Predictions of a model fitted to DFT (not calculations):

We ran an ML model of the study of adsorption in HSE06 (starting from r2SCAN's structures) on NiPdGe (101) (space group No. 62) and found that its ΔE_ads(CO) at the HSE06 level is -1.66 eV.
We ran ML-RPBE on CsHf₃O₆ (101̄) (space group No. 12) and found that its O adsorption energy (RPBE) is -1.13 eV.
We ran ML-RPBE on Ti₄VNi₁₄Ge₂ (101̄0) (space group No. 186) and found that its N adsorption energy (RPBE) is -1.27 eV.
We ran ML-r2SCAN on CaYPt₂ (122) (space group No. 38) and found that its E_ad of F using r²SCAN is -2.53 eV.
When Co₇Pt₄Rh₅ (210) (space group No. 123) is calculated with ML-RPBE, the H adsorption energy (RPBE) is -0.42 eV.
When HfGaIr (131) (space group No. 12) is calculated with ML-BEEF-vdW, on RPBE's structures, the H adsorption energy (BEEF-vdW) is -0.54 eV.
When tantalum tetratelluride (001) (space group No. 124) is calculated with ML-RPBE, the Cl adsorption energy (RPBE) is 0.01 eV.
We ran ML-RPBE on Ni₂PdZn₃ (112) (space group No. 123) and found that its N adsorption energy (RPBE) is 0.72 eV.
We ran ML-RPBE on Fe₂CoSi (110) (space group No. 216) and found that its H adsorption energy (RPBE) is -0.67 eV.
When LaMo₆Te₈ (32̄1̄2) (space group No. 148) is calculated with ML-RPBE, the S adsorption energy (RPBE) is -0.37 eV.
We ran ML-RPBE on Pd₁₃Se₂ (001) (space group No. 2) and found that its O adsorption energy (RPBE) is 1.60 eV.
When the (100) surface of Pu4C2Cl5 (space group Immm) is calculated with ML-RPBE, the H adsorption energy (RPBE) is 0.10 eV.